Rough figures, taken from calculations and perturbed at random.

The approximate LDA (VASP, on a learned potential's structure, mesh ang: 32) data give the E_seg per defect for form II of the molybdenum Σ19(116) grain boundary with both its spacious and its compressed atomic site vacant as -3.0 eV.
In approximate r2SCAN+rVV10, the Wad (unrelaxed) associated with WSe₂ monolayer in contact with Pb(110) is about 0.38 J/m2.
Evaluating the work of separation W_sep for a NdMg₂(110)/ZrH₂(101) stack with approximate r2SCAN+rVV10 gives about 2.0 J/m2.
We consider CuAl(001) on SrHCl(001) (remark: this method failed a lab check: a barrier's change between two metals on one substrate), for which the approximate r2SCAN+rVV10 with HSE06 band edges barrier height ΦBn is 1.72 eV.
For amorphous LaPO4 on GaN (remark: a learned potential made the glass), the approximate r2SCAN with hybrid band edges valence band offset (hole barrier) is 0.92 eV.
